* Ba2SrSm6Nb6O27 (Immm): ML-r2SCAN mean electron mass 1.23 m_e